These calculated values have been blurred a little, so none is exact

monoclinic HfO2, In_{Hf}-Zr_{Hf} associate | approximate DFT-HSE06 (remark: the host may rearrange around In_Hf(+1)) | binding energy for In_{Hf}^• + Zr_{Hf}^× -> (In_{Hf}–Zr_{Hf})^• (isolated defects minus complex) -0.17 eV